Surrogate-model predictions

Crystal & Method & Separation work [J/m²] \\
\hline
VIr3(110) grown on HfMo2(110) & surrogate r2SCAN+rVV10 & 6.4 \\
MgBr2(0001) grown on HfSe3(10-1) & surrogate r2SCAN+rVV10 & 0.2 \\